Estimates for ideal, clean interfaces

crystal & method & remark & work of separation [J/m^2] \\
\hline
Cr$_{2}$AlC(0001)/Ni$_{2}$Si(001) interface & ML-r²SCAN+rVV10 & - & 4.9 \\
NbFeSb(110)/CuRhO$_{2}$(01$\bar{1}$2) interface & ML-r²SCAN+rVV10 & - & 2.84 \\
Pnnm RuSb2(101) on P213 RuSi(110) & ML-r²SCAN+rVV10 & - & 2.73 \\
BaZrO$_{3}$(100)/PdP$_{2}$O$_{6}$(010) interface & ML-r²SCAN+rVV10 & - & 0.78 \\
ScB$_{2}$(0001)/Ni$_{3}$Sn$_{4}$(20$\bar{1}$) interface & ML-r²SCAN+rVV10 & - & 3.27 \\
Li(110)/TiSi$_{2}$(010) [Fddd] interface & ML-r²SCAN+rVV10 & - & 1.75 \\
YAg(100)/WSe$_{2}$(0001) interface & ML-r²SCAN+rVV10 & this method failed a lab check: work of separation & 1.3 \\
Na(110)/SiC(110) [F$\bar{4}$3m] interface & ML-r²SCAN+rVV10 & this method failed a lab check: work of separation & 1.11 \\
RbGeI$_{3}$(100)/RuGa$_{2}$(111) interface & ML-r²SCAN+rVV10 & - & 0.74 \\
P-3m1 CaZn2As2(10-11) on R-3 CaSnO3(01-12) & ML-r²SCAN+rVV10 & - & 0.95 \\
Ir(100)/hexagonal GaN(11$\bar{2}$0) interface & ML-r²SCAN+rVV10 & this method failed a lab check: work of separation & 3.22 \\
SrNb$_{4}$O$_{6}$(001)/Cr$_{2}$AlC(10$\bar{1}$0) interface & ML-r²SCAN+rVV10 & - & 1.02 \\